Machine-learning estimates, not calculations

With ML-predicted r2SCAN+rVV10, we obtain for Pm-3m LaMg(110) on R-3m B6O(01-12) (remark: this method failed a lab check: work of separation) a separation work of 3.44 J m⁻².
With ML-predicted r2SCAN+rVV10, we obtain for tetragonal Hf3Te2 (001) with a tetragonal Zr5Te4 (110) overlayer a separation work of 0.65 J m⁻².
With ML-predicted r2SCAN+rVV10, we obtain for Pm-3m SrZrO3(110) on Fd-3m Mg2GeO4(110) a separation work of 3.17 J m⁻².
Calculations on hexagonal MoC (10-10) with a bcc Na (110) overlayer with ML-predicted r2SCAN+rVV10 yield a separation work of 1.83 J m⁻².